Estimates for ideal, clean interfaces

formula & method & remark & result \\
\hline
Pm-3m NbIr₃(100)/P-3m1 Ta₂C(0001) & ML-r2SCAN+rVV10 & - & interface separation energy 7 J/m2 \\
Cmcm LaRh(010) on Fm-3m SnTe(100) & ML-r2SCAN+rVV10 & this method failed a lab check: work of separation & interface separation energy 1.6 J/m2 \\
I41/amd Sn(110) on Fm-3m Co(110) & ML-r2SCAN+rVV10 & - & interface separation energy 2.9 J/m2 \\
C2/c V2Se9(110) on Pnma SrZrO3(010) & ML-r2SCAN+rVV10 & - & interface separation energy 0.5 J/m2 \\
CuZn(110) on B-ended MoB2(0001) (rhombohedral MoB2 structure) & ML-r2SCAN+rVV10 & this method has passed no lab check, and failed one on pairs that react & work of interfacial separation per unit area 2.9 J/m2 \\
Pm-3m FeCo(110)/Pm-3m Ti₃AlN(100) & ML-r2SCAN+rVV10 & - & interface separation energy 4 J/m2 \\
C2/m Nb6C5(110) on Pm-3m LuMg(100) & ML-r2SCAN+rVV10 & - & interface separation energy 3.6 J/m2 \\
P63/mmc Ti3AlC2(0001) on P-31m Ta2N(10-10) & ML-r2SCAN+rVV10 & - & interface separation energy 4.1 J/m2 \\
P-6m2 WC(10-10)/P6₃mc MoN(10-10) & ML-r2SCAN+rVV10 & - & interface separation energy 4.3 J/m2 \\
RuAl(110)/RuO₂(100) interface & ML-r2SCAN+rVV10 & this method has passed no lab check, and failed one on pairs that react & work of interfacial separation per unit area 3.1 J/m2 \\
Pm-3m NbIr₃(100)/I4/mcm CuAl₂(101) & ML-r2SCAN+rVV10 & - & interface separation energy 4.9 J/m2 \\
Pm-3m RuAl(100) on F-43m CdSe(100) & ML-r2SCAN+rVV10 & this method failed a lab check: work of separation & interface separation energy 2.8 J/m2 \\
Immm CsS(011)/Pnna BiTaO₄(010) & ML-r2SCAN+rVV10 & - & interface separation energy 0.7 J/m2 \\
P-62m TaN(10-10)/Pm-3m VIr₃(110) & ML-r2SCAN+rVV10 & - & interface separation energy 5 J/m2 \\
P6₃/mmc MoTe₂(0001)/R-3m Sr₂NI(0001) & ML-r2SCAN+rVV10 & - & interface separation energy 0.2 J/m2 \\
C2/m Ga₂O₃(100)/C2/m AlNbO₄(001) & ML-r2SCAN+rVV10 & - & interface separation energy 0.8 J/m2 \\
Fm-3m TiC(100)/Imma Zn₂SnO₄(001) [spinel (100)] & ML-r2SCAN+rVV10 & this method failed a lab check: work of separation & interface separation energy 2.5 J/m2 \\
P-3m1 SrMg2N2(10-11) on P212121 BaSiO3(001) & ML-r2SCAN+rVV10 & - & interface separation energy 0.7 J/m2 \\
Pm-3m TiIr₃(100)/P-3m1 La₂O₂S(01-11) & ML-r2SCAN+rVV10 & this method failed a lab check: work of separation & interface separation energy 1.9 J/m2 \\
P-3m1 Ni₂In₃(0001)/Fm-3m HfB₁₂(111) & ML-r2SCAN+rVV10 & - & interface separation energy 2.4 J/m2 \\
F-43m ZnTe(110)/I-42d CdSnAs₂(101) & ML-r2SCAN+rVV10 & - & interface separation energy 0.5 J/m2 \\
P6₃/m Sr₃GaN₃(0001)/Pca2₁ CoAsS(010) & ML-r2SCAN+rVV10 & - & interface separation energy 0.8 J/m2 \\
P2₁/m TaS₃(10-1)/P4/mmm CoPt(100) & ML-r2SCAN+rVV10 & - & interface separation energy 1.8 J/m2 \\
Pnma LaGaO₃(001)/Ia-3 Dy₂O₃(110) & ML-r2SCAN+rVV10 & - & interface separation energy 1.8 J/m2 \\
P6₃/mmc Zr(0001)/Fm-3m Ca(111) & ML-r2SCAN+rVV10 & - & interface separation energy 1.9 J/m2 \\
Ccce AuSn₄(110)/I4/mmm Rb₂HgO₂(001) & ML-r2SCAN+rVV10 & this method failed a lab check: work of separation & interface separation energy 0.3 J/m2 \\
Immm Nb₃B₄(001)/P4₁32 Nb₃Al₂C(100) & ML-r2SCAN+rVV10 & - & interface separation energy 4.9 J/m2 \\
Fm-3m ThGe(100)/Fm-3m YSb(100) & ML-r2SCAN+rVV10 & - & interface separation energy 1.6 J/m2 \\
Pm-3n Mo₃Si(100)/P4/mbm Nb₃Si₂(100) & ML-r2SCAN+rVV10 & - & interface separation energy 4.7 J/m2 \\
R-3m PtCoO₂(0001)/Pnma LaInO₃(001) & ML-r2SCAN+rVV10 & this method failed a lab check: work of separation & interface separation energy 3.1 J/m2 \\
Pm-3n V₃Sn(100)/I-4 Zr₃Te(100) & ML-r2SCAN+rVV10 & - & interface separation energy 3.3 J/m2 \\
Cd(0001)/NaCl(001) interface & ML-r2SCAN+rVV10 & this method failed a lab check: a work of adhesion's change between two substrates & work of interfacial separation per unit area 0.3 J/m2 \\